Learned estimates of DFT results.

At the ML-HSE06 level, the (100) surface of La2CuYTe5 (Pna21) (from the bulk band edges) shows a valence band maximum below the vacuum level of 4.9 eV.
According to ML-RPBE, the (001) surface of Nb3FeB7 (Cmcm) has a ΔE_H (RPBE) of -0.5 eV.
At the ML-r²SCAN+rVV10 level, a Re(0001)/monoclinic tungsten trioxide-structured WO3(−101) stack (remark: this method failed a lab check) shows an ideal work of separation (W_sep) of 1.1 J/m^2.
At the ML-r2SCAN level, Ca7Ti14Bi2O38(20-1) (C2/m) (from the bulk band edges) shows a valence band maximum below the vacuum level of 6.4 eV.
At the ML-r²SCAN+rVV10 level, CuS2NH2Br in bilayer form (remark: this method failed a lab check) shows an interfacial work of separation of 0.30 J/m^2.
According to ML-r2SCAN, MgZn2P2 (P-3m1) has a high-frequency dielectric constant of 11.
According to ML-r2SCAN, an amorphous SiO2/HfO2 gate stack with 50% Ta–50% Zr oxide dipole layer (remark: a learned potential made the glass; this method failed a lab check; the HfO2 is largely crystalline) has a threshold-voltage change (ΔVTH) of -0.12 V.
At the ML-r2SCAN level, SrSi2 (C2/m) shows an E_form of -0.4 eV per atom.
According to ML-r²SCAN+rVV10, Sb2Se(110) (Pnnm) has a surface energy γ of 0.3 J/m^2.
At the ML-r²SCAN+rVV10 with HSE06 band edges level, a lead monovacancy in PbS (Fm-3m) (remark: further charges may be stable) shows a trap level Et − Ev (-/0) of 0.0 eV.
At the ML-HSE06 level, the (100) surface of BaMgZn4In4O12 (Cm) (from the bulk band edges) shows a valence band maximum below the vacuum level of 6.3 eV.
According to ML-HSE06, Mn2Ge2O7 (R-3m) has an estimated VBM–CBM gap of 2.6 eV.
According to ML-r²SCAN, quasi-harmonic to first order, Zr3CdW4O14 (R-3m) has a direction-averaged linear expansion coefficient αL(300 K) computed with the r2SCAN functional of 7 ppm/°C.
At the ML-r²SCAN+rVV10 with HSE06 band edges level, monolayer Bi2Te3 on AuIn2(111) (remark: this method failed a lab check) shows an electron barrier height of -0.7 eV.
At the ML-HSE06 + SOC level, Si0.5Ge0.5/Si0.46875Ge0.53125 on Ge(110) (remark: this method failed a lab check) shows a conduction band offset Ec(Si0.46875Ge0.53125) − Ec(Si0.5Ge0.5) of 0.0 eV.
At the ML-r²SCAN+rVV10 level, RbLuSe2(10-14) covered by SrV2O6(001) (remark: this method failed a lab check) shows a separation work of 0.6 J/m^2.
At the ML-HSE06 level, LuZrVO6 (P212121) shows a static k value of 29.
At the ML-r2SCAN level, In2O(112) (P4/mmm) shows a surface energy γ of 0.3 J/m^2.
At the ML-r2SCAN level, the (012) surface of MnNi2 (Pnma) shows a workfunction of 4.5 eV.
According to ML-HSE06, La2O2S(10-10) (P-3m1) (from the bulk band edges) has a valence band maximum below the vacuum level of 6.2 eV.
According to ML-r²SCAN+rVV10, AlGaAs2(001) [zincblende (100)] covered by LiBr(100) (remark: this method failed a lab check) has a separation work of 0.5 J/m^2.
According to ML-r2SCAN, Mo2ReC3(10-11) (R32) has a workfunction of 4.6 eV.
At the ML-r²SCAN on a learned potential's paths level, bismuth hopping between interstitial positions in Pb3BiTe2 (P-3m1) (path: the easiest) shows an E_mig of 0.3 eV.
According to ML-r2SCAN, an amorphous SiO2/HfO2 gate stack with 75% Mo–25% Gd oxide dipole layer (remark: a learned potential made the glass; this method failed a lab check; the HfO2 is largely crystalline) has a threshold-voltage change (ΔVTH) of -0.27 V.